Estimated by a model fitted to DFT

ML-predicted HSE06 run on α-quartz SiO2, single Sc atom replacing Si and a single C atom replacing Si on neighbouring sites finished: binding energy (attraction positive) for C_Si(0) + Sc_Si(0) → C_Si–Sc_Si(0) = 1.47 eV
ML-estimated HSE06 run on C [Fd-3m], Sb_C substitution beside As at a C site finished: Fermi-level-dependent binding energy at mid-gap = -3.7 eV
ML-estimated HSE06 run on diamond cubic Si, Li_i defect and Ag substituting for Si on neighbouring sites finished: binding energy for all-neutral constituents = 1.2 eV
ML-predicted HSE06 run on crystalline InGaZnO4, with Ga and Zn ordered in rows, 1NN complex of Al on the In sublattice with Sn at a site normally held by In finished: energy released by the reaction Al_In(0) + Sn_In(+1) → Al_In–Sn_In(+1) = -0.05 eV
ML-estimated HSE06 run on w-AlN, Ca on Al's site next to interstitial Al finished: binding energy (Fermi level at the conduction band's bottom) = 0.25 eV
estimated HSE06 run on monoclinic HfO2 [P21/c], N on O's site next to interstitial N finished: binding energy of the 0 complex = 1.54 eV
ML-HSE06 run on β-Si3N4 [P63/m], substitutional O on the N site adjacent to interstitial Na finished: binding energy (positive if they attract) (O_N(+1) + Na_i(+1) → O_N–Na_i(+2)) = -0.89 eV
ML-estimated HSE06 run on bixbyite Y2O3, N substituting for O as a nearest neighbour of one P atom in place of a host Y atom finished: fixed-charge binding energy (q = +6) = -0.27 eV
ML-predicted HSE06 run on bulk hexagonal BN, scandium substituting for boron paired with a missing nitrogen atom finished: complex binding energy, Sc_B(0) + v_N(+1) → Sc_B–v_N(+1) = 2.86 eV
estimated HSE06 run on HfZrO4 [Pc], Fe on Hf's site next to W on Hf's site, an ordered alloy finished: binding energy of the -4 complex = -0.29 eV
ML-predicted HSE06 run on 2H-WS2 [P63/mmc], substitutional oxygen on the sulfur sublattice paired with yttrium in place of one tungsten atom finished: neutral-state association energy = 0.94 eV
ML-HSE06 run on hexagonal GaN, calcium atom occupying a gallium site next to a carbon interstitial finished: binding energy (positive if they attract) (Ca_Ga(-1) + C_i(+2) → Ca_Ga–C_i(+1)) = 1.62 eV
estimated HSE06 run on cubic In2O3, complex of hafnium substituting for indium and interstitial carbon finished: binding energy (positive if they attract) (Hf_In(+1) + C_i(+4) → Hf_In–C_i(+5)) = -1.45 eV
ML-estimated HSE06 run on β-Ga2O3, interstitial O atom next to the Zn-on-Ga substitution finished: binding energy (positive if they attract) (Zn_Ga(0) + O_i(+1) → Zn_Ga–O_i(+1)) = 0.64 eV
estimated HSE06 run on 2H-MoS2 [P63/mmc], vacancy of Mo next to interstitial Cu finished: neutral-state association energy = 2.35 eV
ML-HSE06 run on rutile GeO2 [P42/mnm], complex of a F_O substitution and substitutional Mn on the Ge sublattice finished: fixed-charge binding energy (q = 0) = 0.77 eV